a-Te-Ge-In (28 at.% Ge and 21 at.% In, balance Te) / ML-r2SCAN meta-GGA (remark: a learned potential made the glass) / static dielectric constant: 27.2
amorphous Sb13Ge16Se42S29 / ML-r2SCAN meta-GGA (remark: a learned potential made the glass) / static dielectric constant: 10.4